NaIrSe2 [Fd-3m] by ML-r2SCAN+rVV10 → effective mass of electrons 0.40 m0
SrLi3Mg3Sc3Sn4Te15 [P1] by ML-r2SCAN+rVV10 → effective mass of electrons 0.72 m0
Ba3BiO3Cl3 [Pnma] by ML-r2SCAN → effective mass of electrons 4.2 m0
Sr2ZnF6 [P1] by ML-r2SCAN → effective mass of electrons 0.60 m0
Nb3VS15F12 [P21] by ML-r2SCAN+rVV10 → effective mass of electrons 22.8 m0
RbNa2HBr4 [Cmcm] by ML-r2SCAN+rVV10 → effective mass of electrons 0.39 m0
Mn2Fe2Ni2PdO11 [P-1] by ML-r2SCAN+U → effective mass of electrons 2.9 m0
La2AgS4 [P21/c] by ML-r2SCAN → effective mass of electrons 1.92 m0
Zn3PtO5 [P-1] by ML-r2SCAN → effective mass of electrons 0.69 m0
Tl2K2CaBr6 [Cc] by ML-r2SCAN+rVV10 → effective mass of electrons 0.97 m0
Ca2MnGaS5 [P-1] by ML-r2SCAN+rVV10 → effective mass of electrons 1.39 m0
NaKCrO4 [P21/m] by ML-r2SCAN → effective mass of electrons 10.1 m0
HgSbF7 [Pnma] by ML-r2SCAN → effective mass of electrons 0.60 m0
RbLiBaCl4 [P21/m] by ML-r2SCAN+rVV10 → effective mass of electrons 0.57 m0
LiLa4AuO8 [Cmmm] by ML-HSE06 with spin-orbit coupling where it matters, over all directions → effective mass of electrons 1.01 m0
C10H12IN5O3 [P21] by ML-r2SCAN → effective mass of electrons 8.8 m0
NaKMnCl6 [P312] by ML-r2SCAN+U+rVV10 → effective mass of electrons 8.3 m0
Na9Li3N4 [P6/mmm] by ML-r2SCAN → effective mass of electrons 0.254 m0
Li3PSe4 [I-43m] by ML-r2SCAN → effective mass of electrons 0.51 m0
Cu2ZnI4 [P-3] by ML-r2SCAN+rVV10 → effective mass of electrons 0.32 m0
MgV(PO4)2 [C2/m] by ML-r2SCAN+U → effective mass of electrons 8.2 m0
RuBr3Cl [P2/c] by ML-r2SCAN+rVV10 → effective mass of electrons 7.7 m0
RbVTeO6 [Imma] by ML-r2SCAN → effective mass of electrons 2.12 m0
AgCd3AsS6 [Cc] by ML-r2SCAN → effective mass of electrons 0.263 m0
TaSbO4 [Pnna] by ML-HSE06 with spin-orbit coupling where it matters, over all directions → effective mass of electrons 1.34 m0
KScAg2Cl6 [R-3] by ML-r2SCAN+rVV10 → effective mass of electrons 4.5 m0
Ce2CrSb2WO12 [P2] by ML-r2SCAN+U → effective mass of electrons 8.6 m0
PbZnCrO4(OH) [Pnma] by ML-r2SCAN → effective mass of electrons 5.6 m0
K3ScV2O8 [P-3m1] by ML-r2SCAN+rVV10 → effective mass of electrons 1.59 m0
BaP2F8 [P321] by ML-r2SCAN+rVV10 → effective mass of electrons 2.04 m0
K2Hf3O6 [P-1] by ML-r2SCAN+U → effective mass of electrons 1.48 m0
Cs2SnSe2S [C2/m], carriers: electrons by ML-HSE06 with spin-orbit coupling where it matters, over all directions → effective mass of electrons 0.53 m0